Read every value below as a machine-learned estimate of what the stated method would give, not as a calculation or measurement. Some random noise has been added.

For an As–Ag defect pair (As(Te)–Agᵢ) in zinc-blende TeZn, ML-estimated DFT-HSE06 gives the complex binding energy (neutral defects, energy cost of separating the pair) as about 1.7 eV.
Here the pair binding energy (energy released on pairing) for neutral defects for the (Co_i + Sb_Zn) complex in zinc telluride is given by ML-estimated DFT-HSE06 as 1.4 eV.
The Eb (positive if bound) for neutral pair from neutral constituents obtained with ML-estimated DFT-HSE06 for Au on Hf's site next to B on Hf's site in HfSiO4 (I41/amd) is about 1.53 eV.
The value we adopt for the ML-estimated DFT-HSE06 pairing energy for neutral pair from neutral constituents (isolated defects minus complex) of Bi on O's site next to interstitial Li in tetragonal SrTiO3 (I4/mcm) is 1.9 eV.
Note that the ML-estimated DFT-HSE06 Eb (neutral pair from neutral constituents, positive if bound) for the complex formed by a nickel interstitial and a manganese interstitial in tetragonal GeO2 is 0.4 eV.
For the binding energy of the complex (positive = bound) for neutral pair from neutral constituents of the Cl$_\text{N}$-W$_\text{i}$ associate in c-boron nitride, ML-estimated DFT-HSE06 yields 1.4 eV.
Within the ML-estimated DFT-HSE06 approximation, the binding energy (positive if they attract) (between neutral defects) for a tantalum interstitial next to a nitrogen substitutional on fluorine in fluorite calcium difluoride takes the value 8.6 eV.
For a system consisting of the complex formed by an interstitial Ag atom and an interstitial Co atom in diamond (carbon), the ML-estimated DFT-HSE06 association energy (neutral pair from neutral constituents, energy cost of separating the pair) is 3.66 eV.
At the ML-estimated DFT-HSE06 level, the binding energy (positive if they attract) (between neutral defects) for a titanium–copper defect pair (Ti_Si–Cu_i) in 3C-silicon carbide is 1.14 eV.
ML-estimated DFT-HSE06 puts the binding energy Eb (neutral defects, energy cost of separating the pair) for W on Cu's site next to Zr on Cu's site in Cu2O (Pn-3m) at 2.6 eV.
According to ML-estimated DFT-HSE06, the binding energy (drop in energy from two distant neutral defects to one neutral pair) for one aluminum atom in place of a host Mo atom and a single titanium atom replacing Mo side by side in single-layer molybdenum disulfide equals 1.1 eV.
Evaluating the association energy for neutral defects (energy cost of separating the pair) for a pair made of a vacancy on the oxygen sublattice and a cobalt interstitial defect (V_O–Coᵢ) in wurtzite beryllia (P6₃mc) with ML-estimated DFT-HSE06 gives 3.7 eV.
The table lists the ML-estimated DFT-HSE06 binding energy (positive if they attract) (between neutral defects) for a vacancy of Al next to interstitial Ni in theta-Al2O3 (C2/m) as about 10.35 eV.
Question: For Cd on Al's site next to Nb on Al's site in zinc-blende AlAs (F-43m), what is the association energy for neutral defects (> 0 is attractive) in ML-estimated DFT-HSE06? Answer: 2.6 eV.
Turning to a nearest-neighbor Liᵢ–V_Ti pair in antiferrodistortive strontium titanate, the ML-estimated DFT-HSE06 binding energy (positive if they attract) (between neutral defects) amounts to about 5.54 eV.
Result for the Ge_Mo–Pd_i center in 2H-molybdenum(IV) sulfide (P63/mmc), ML-estimated DFT-HSE06 level, binding energy Eb for neutral pair from neutral constituents (> 0 is attractive): 1.3 eV.
